## MnHf₂SnO₆ (No. 146)
ML-r2SCAN+U results
d ln M/d ln V: 0.06

## K₃Eu₆Ti₂Si₄Tc₆O₁₅ (No. 8)
ML-r2SCAN results
d ln M/d ln V: 0.04

## Ba₂Mn₄As₃PO₁₆ (No. 12)
ML-r2SCAN+U results
d ln M/d ln V: 0.04

## Y₆Co₂Ga (No. 71)
ML-r2SCAN results
d ln M/d ln V: 3.54

## cementite-type Cr₃C
ML-r2SCAN results
d ln M/d ln V: 9.19

## MnVSe₄ (No. 12)
ML-r2SCAN+rVV10 results
d ln M/d ln V: 0.39

## MgTiFeSn₁₄ (No. 139)
ML-r2SCAN results
d ln M/d ln V: 1.67

## Al4CoRhSi2 (P-4m2)
ML-r2SCAN results
d ln M/d ln V: 3.98

## Na₇Tl₃Cr₄C₈S₁₁ (No. 21)
ML-r2SCAN results
d ln M/d ln V: 0.42

## GdMo₂In₂ (No. 129)
ML-r2SCAN results
d ln M/d ln V: 0.09

## SrFeSi₂O₆ (No. 15)
ML-r2SCAN+U results
d ln M/d ln V: 0.01

## Ti₄Zn₂IrRh₄Au (No. 115)
ML-r2SCAN results
d ln M/d ln V: 3.72

## La₁₁In₃Ir₂Ru (No. 187)
ML-r2SCAN results
d ln M/d ln V: 4.67

## MgMnPd₆ (No. 123)
ML-r2SCAN results
d ln M/d ln V: 0.35

## Ni₅Cu (No. 65)
ML-r2SCAN results
d ln M/d ln V: 1.07

## CoAuF₆ (No. 14)
ML-r2SCAN results
d ln M/d ln V: -0.04

## Cu₂GaAl₂ (No. 164)
ML-r2SCAN results
d ln M/d ln V: 1.36

## CuMnInS4 (Imma)
ML-r2SCAN results
d ln M/d ln V: 0.64

## ScCoGe (No. 62)
ML-r2SCAN results
d ln M/d ln V: 3.89

## TiCr₇Fe₈Ni₁₆ (No. 176)
ML-r2SCAN results
d ln M/d ln V: 1.07

## SrMn₃(AsO₄)₃ (No. 43)
ML-r2SCAN+U results
d ln M/d ln V: 0.13

## BaSr₇Mn₃Tc₅O₂₄ (No. 8)
ML-r2SCAN+U results
d ln M/d ln V: 0.32

## NiPd₅B₂ (No. 71)
ML-r2SCAN results
d ln M/d ln V: 2.66

## HfZr₇Cu₆Ir₂ (No. 51)
ML-r2SCAN results
d ln M/d ln V: 2.00

## MnInBr₃ (No. 2)
ML-r2SCAN+U+rVV10 results
d ln M/d ln V: 0.02

## Gd₂LuCoO₆ (No. 36)
ML-r2SCAN+U results
d ln M/d ln V: 0.07

## Sn2CrO6 (P21212)
ML-r2SCAN+rVV10 results
d ln M/d ln V: 0.46

## La2NiPd6B (R-3m)
ML-r2SCAN results
d ln M/d ln V: 1.92

## Cr₄Ti₅Al (No. 123)
ML-r2SCAN results
d ln M/d ln V: 3.36

## TaMn2Al2 (I4/mmm)
ML-r2SCAN results
d ln M/d ln V: 1.98

## Zr₁₁Ti₁₃MnIn₂ (No. 71)
ML-r2SCAN results
d ln M/d ln V: 2.16

## CoNiCuPt (I-42m)
ML-r2SCAN results
d ln M/d ln V: 0.47